Estimated by a model fitted to DFT

According to ML-r2SCAN+rVV10, YPt$_{2}$(111) [Fd$\bar{3}$m] grown on Al$_{2}$TiO$_{5}$(010) [Cmcm] (remark: this method failed a lab check: work of separation) has an ideal work of separation (W$_{sep}$) of 1.8 J/m².
According to ML-r2SCAN+rVV10, P42/mnm TaO2(100) on Cmcm La3TaO7(110) (remark: this method failed a lab check: work of separation) has an ideal work of separation (W$_{sep}$) of 1.8 J/m².
At the ML-r2SCAN+rVV10 level, NiS(11$\bar{2}$0) [R3m] grown on TiIr$_{3}$(111) [Pm$\bar{3}$m] shows an ideal work of separation (W$_{sep}$) of 2.8 J/m².
At the ML-r2SCAN+rVV10 level, P42/mnm MoO2(001) on P-3m1 MgBe2N2(0001) (remark: this method failed a lab check: work of separation) shows an ideal work of separation (W$_{sep}$) of 1.5 J/m².
At the ML-r2SCAN+rVV10 level, Ni(110) [Fm$\bar{3}$m] grown on PtGeSe(100) [Pca2$_{1}$] (remark: this method failed a lab check: work of separation) shows an ideal work of separation (W$_{sep}$) of 2.6 J/m².
At the ML-r2SCAN+rVV10 level, Ti$_{3}$Al(10$\bar{1}$0) [P6$_{3}$/mmc] grown on TaN(11$\bar{2}$0) [P$\bar{6}$2m] shows an ideal work of separation (W$_{sep}$) of 4.6 J/m².
At the ML-r2SCAN+rVV10 level, Fm-3m Ni(110) on Pm-3n V3Sb(111) shows an ideal work of separation (W$_{sep}$) of 4.9 J/m².
At the ML-r2SCAN+rVV10 level, a Ca(111) coating on TaN-terminated ε-TaN-structured TaN(0001) (remark: this method has passed no lab check, and failed one on pairs that react) shows a separation work of 3.3 J/m².
According to ML-r2SCAN+rVV10, Pm-3m ScAl3(110) on Imma NiFe2O4(100) [spinel (110)] (remark: this method failed a lab check: work of separation) has an ideal work of separation (W$_{sep}$) of 2.8 J/m².
At the ML-r2SCAN+rVV10 level, In(101) [I4/mmm] grown on PbClF(001) [P4/nmm] (remark: this method failed a lab check: work of separation) shows an ideal work of separation (W$_{sep}$) of 0.3 J/m².
According to ML-r2SCAN+rVV10, ScGe$_{2}$(021) [Cmcm] grown on BaTiO$_{3}$(110) [P4mm] (remark: this method failed a lab check: work of separation) has an ideal work of separation (W$_{sep}$) of 1.2 J/m².
At the ML-r2SCAN+rVV10 level, YSe(100) [Fm$\bar{3}$m] grown on AgScO$_{2}$(01$\bar{1}$2) [R$\bar{3}$m] (remark: this method failed a lab check: work of separation) shows an ideal work of separation (W$_{sep}$) of 1.4 J/m².
At the ML-r2SCAN+rVV10 level, Rb$_{2}$O(110) [Fm$\bar{3}$m] grown on Ga$_{2}$AsP(112) [P$\bar{4}$m2] [zincblende (110)] shows an ideal work of separation (W$_{sep}$) of 0.6 J/m².
According to ML-r2SCAN+rVV10, Ca$_{4}$Sb$_{2}$O(001) [I4/mmm] grown on CaO$_{2}$(001) [I4/mmm] has an ideal work of separation (W$_{sep}$) of 0.7 J/m².
According to ML-r2SCAN+rVV10, NbIr$_{3}$(111) [Pm$\bar{3}$m] grown on CdAs$_{2}$(110) [I4$_{1}$22] (remark: this method failed a lab check: work of separation) has an ideal work of separation (W$_{sep}$) of 2.5 J/m².
According to ML-r2SCAN+rVV10, Tl(0001) [P6$_{3}$/mmc] grown on Nb$_{3}$Ge(111) [Pm$\bar{3}$n] has an ideal work of separation (W$_{sep}$) of 2 J/m².
According to ML-r2SCAN+rVV10, I4/m Nb5Se4(110) on P-6m2 MoP(10-10) has an ideal work of separation (W$_{sep}$) of 1.5 J/m².
At the ML-r2SCAN+rVV10 level, SrHg(111) [Pm$\bar{3}$m] grown on AlF$_{3}$(0001) [R$\bar{3}$c] (remark: this method failed a lab check: work of separation) shows an ideal work of separation (W$_{sep}$) of 1.5 J/m².
According to ML-r2SCAN+rVV10, ZrIr$_{3}$(100) [Pm$\bar{3}$m] grown on Ta$_{2}$GaC(0001) [P6$_{3}$/mmc] has an ideal work of separation (W$_{sep}$) of 6.9 J/m².
At the ML-r2SCAN+rVV10 level, Co$_{2}$Si(100) [Pnma] grown on Bi$_{2}$Se$_{3}$(0001) [R$\bar{3}$m] (remark: this method failed a lab check: work of separation) shows an ideal work of separation (W$_{sep}$) of 1.9 J/m².
According to ML-r2SCAN+rVV10, P4/mbm Nb3Si2(110) on Fd-3m Si(110) (remark: this method failed a lab check: work of separation) has an ideal work of separation (W$_{sep}$) of 3.7 J/m².
At the ML-r2SCAN+rVV10 level, Y$_{2}$GeO$_{5}$(10$\bar{1}$) [C2/c] grown on PbTe(100) [Fm$\bar{3}$m] shows an ideal work of separation (W$_{sep}$) of 0.8 J/m².
According to ML-r2SCAN+rVV10, NiSi$_{2}$(111) [Fm$\bar{3}$m] grown on Al$_{5}$C$_{3}$N(0001) [P6$_{3}$/mmc] (remark: this method failed a lab check: work of separation) has an ideal work of separation (W$_{sep}$) of 1 J/m².
According to ML-r2SCAN+rVV10, V$_{3}$Ge(100) [Pm$\bar{3}$n] grown on CaS(100) [Fm$\bar{3}$m] (remark: this method failed a lab check: work of separation) has an ideal work of separation (W$_{sep}$) of 1.2 J/m².
According to ML-r2SCAN+rVV10, Tm$_{2}$O$_{2}$S(01$\bar{1}$1) [P$\bar{3}$m1] grown on MgF$_{2}$(100) [P4$_{2}$/mnm] has an ideal work of separation (W$_{sep}$) of 0.8 J/m².
According to ML-r2SCAN+rVV10, Fe$_{2}$B(001) [I4/mcm] grown on CaHI(001) [P4/nmm] (remark: this method failed a lab check: work of separation) has an ideal work of separation (W$_{sep}$) of 0.3 J/m².
At the ML-r2SCAN+rVV10 level, MgO(100) [Fm$\bar{3}$m] grown on FeF$_{2}$(001) [P4$_{2}$/mnm] shows an ideal work of separation (W$_{sep}$) of 1.3 J/m².
At the ML-r2SCAN+rVV10 level, PdCoO$_{2}$(01$\bar{1}$2) [R$\bar{3}$m] grown on CaNb$_{2}$O$_{4}$(010) [Pbcm] (remark: this method failed a lab check: work of separation) shows an ideal work of separation (W$_{sep}$) of 1.5 J/m².
According to ML-r2SCAN+rVV10, Cmcm Pd3Te2(010) on Pbcm PbO(100) (remark: this method failed a lab check: work of separation) has an ideal work of separation (W$_{sep}$) of 0.6 J/m².
At the ML-r2SCAN+rVV10 level, VIr$_{3}$(111) [Pm$\bar{3}$m] grown on Cd(0001) [P6$_{3}$/mmc] shows an ideal work of separation (W$_{sep}$) of 2.7 J/m².
According to ML-r2SCAN+rVV10, Fm-3m Cu(111) on P-1 Te3SeO8(001) (remark: this method failed a lab check: work of separation) has an ideal work of separation (W$_{sep}$) of 0.4 J/m².
According to ML-r2SCAN+rVV10, CrB(010) [Cmcm] grown on Ag$_{2}$F(10$\bar{1}$0) [P$\bar{3}$m1] has an ideal work of separation (W$_{sep}$) of 2.9 J/m².